Predictions of a model fitted to DFT for possibly hypothetical materials

Task: estimate the ML-r²SCAN+U result for Al1 Cr1 Li3 Mg1 Mo2 O8 (C222).
Answer: estimated direct gap E_g^dir 2.64 eV

Task: estimate the ML-DFT-r2SCAN result for C2 Pt1 Y1 (Cmcm).
Answer: bulk modulus divided by modulus of rigidity 2.02